compound	symmetry	functional	remark	predicted electronic band gap [eV]
Na2Re3Se6	C2/c	ML-HSE	-	1.87
La5Sb4Te	Immm	ML-HSE	-	0.00
calcium ethanedioate	P21/c	an ML model of an optimally tuned hybrid with spin-orbit coupling	-	7.41
CdPb2TeO6	P21/c	ML-HSE	-	3.70
Rb2Mn(SeO4)2·6H2O	P21/c	ML-HSE	-	4.27
Re2Cu2Cs5I3Br11F	Cm	ML-HSE	-	1.59
CaBaAs2S2	I4/mmm	ML-HSE06 with spin-orbit coupling	-	0.08
sodium yttrium oxide	R-3m	an ML model of an optimally tuned hybrid	-	7.18
Ba3OSeS	P21/m	ML-HSE	-	2.93
Hf2InTe4	P2/m	ML-HSE	-	0.00
O13H11N	Pc	ML-HSE	-	5.14
CdGeTe3	R3m	ML-HSE	-	0.00
TiLa2BaO5	Immm	ML-HSE	-	0.13
Ti3HfO8	P-1	ML-HSE	-	4.00
Fe6Sc4Ba3Se11S4	R3	ML-HSE	-	1.92
Hf2ZrTaSeN5	C2/c	ML-HSE	-	1.63
TmTlP2Se6	C2	ML-HSE	4f levels left out	2.26
Zr3HfSr4O12	P-1	ML-HSE	-	5.32
Zn17Sr3O20	Pm	ML-HSE	-	2.56
C12H22O2	P21	ML-HSE	-	6.07
C2H5N3S2	P21/m	ML-HSE	-	3.87
BiAs3W3O15	R-3c	ML-HSE	-	3.84
HgLiCl3	Cmc21	ML-HSE06+D3	-	3.63
Sn3Mo3Na2O16	C2	ML-HSE06+D3	-	3.95
Cd12Zn8SrTe4Se17	P-1	ML-DD-RSH-CAM with spin-orbit coupling	-	1.97
tetrafluorobenzene	P21	ML-HSE	-	4.83
La2SbO	P4/nmm	ML-HSE	-	0.00
Li2Np2InGaH12	P-31c	ML-HSE	-	1.36
GaCo3	Pmmn	ML-HSE	-	0.00
C2H10Si2Ge4N2O12	P-1	ML-HSE	-	5.98
Sn3Zn2Sb2O13	P-1	ML-DD-r2SCANH with spin-orbit coupling	-	3.86
ZrAg2Se3	P1	ML-HSE	-	1.26